Formula; Symmetry; System; Theory; Remark; Result
YScMg4; F-43m; -; ML-DFT (r2SCAN); -; bulk modulus 46 GPa
Y6C2PSe3 (40-1) surface; C2/m; -; ML-DFT (r2SCAN); -; work function 3.0 eV
tantalum oxyphosphate; P-4m2; -; ML-DFT (r2SCAN); -; formation energy -2.8 eV/atom
Y3RhSiS7 (10-10) surface; P63; from the bulk band edges; ML-DFT (r2SCAN); -; ionization potential 5.1 eV
La2Ti3Ga2Mo4N10 (010) surface; Pnma; -; ML-DFT (r2SCAN); -; adsorption energy of H by r2SCAN -0.7 eV
Na6MgCl8 (331) surface; Fm-3m; -; ML-r²SCAN+rVV10; -; surface energy 0.4 J/m2
Pd(110) [Fm-3m] on top of ZnPtF6(01-12) [R-3]; -; -; ML-r²SCAN+rVV10 with HSE06 band edges; this method failed a lab check; electron barrier 0.8 eV
Th7Zr2B14TeO41; P42/mnm; (213) surface; ML-r²SCAN+rVV10; -; surface energy 1.1 J/m2